Machine-learning estimates, not calculations

I4/mcm Mo5Si3(100) on Pm-3m BaNbO3(110)
functional: estimated r²SCAN+rVV10
work of separation: 1.92 J/m²